# Surrogate-model predictions for real and hypothetical materials (not first-principles results)

Ga2AsSb(001) with a Pt3In overlayer; ML-r2SCAN with HSE06 band edges (remark: this method failed a lab check); electron barrier: 0.21 eV
ordered Ba0.25Sr0.75F2 (Pm-3m), Au_F; ML-HSE (remark: further charges may be stable); transition level above valence band (0/-1): 6.03 eV
La3O6Tl (Ia-3), (111) surface plane; ML-r²SCAN; ionization energy: 5.26 eV
Ia-3 La2O3(110) on Pnma Sr3SiO(010); ML-r2SCAN+rVV10 (remark: this method failed a lab check); work of separation: 1.29 J/m²
In3O12Rh2Tl3 (I4); ML-r2SCAN, quasi-harmonic to first order; mean linear thermal expansion at 300 K by r2SCAN: 8.0 10⁻⁶/K
InPa3O8 (R-3m), (0001) surface; ML-r2SCAN+rVV10; ionization energy: 5.48 eV
Cu8GeMg3 (R3m), (11-20) surface plane; ML-RPBE; adsorption energy of CO by RPBE: -0.78 eV
amorphous Sn50Ca24Ni13In13 oxide; ML-r2SCAN+rVV10 (remark: a learned potential made the glass); Young's modulus: 107 GPa
In23.9Al7.3W5.5O63.3 glass; ML-r2SCAN with HSE06's shift (remark: a learned potential made the glass; this method failed a lab check); predicted Tauc gap: 3.42 eV
Al2Fe11Y2Zn11 (C2/m), neutral Va_Zn, Zn-rich; ML-r²SCAN; defect formation energy: 1.37 eV
Rh(001)/TiC(001); ML-r2SCAN+rVV10 (remark: this method failed a lab check); work of separation: 3.97 J/m²
IrNb3 (P4/mmm), (111) surface plane; ML-r²SCAN; surface energy: 2.67 J/m2
F6RaTe (Fdd2), (100) surface plane, from the bulk band edges; ML-HSE; ionization energy: 8.71 eV
face-centered cubic zinc metal, dilute Cu dopant; ML-r²SCAN; heat of solution from its element: 0.06 eV
Mo3O12Rh2 (Cmm2), (021) surface plane; ML-r²SCAN; adsorption energy of O by r2SCAN: 1.88 eV
a-AlLaBO<sub>x</sub> (Al:La:B = 56:38:6); ML-r²SCAN (remark: a learned potential made the glass); static dielectric constant: 14.7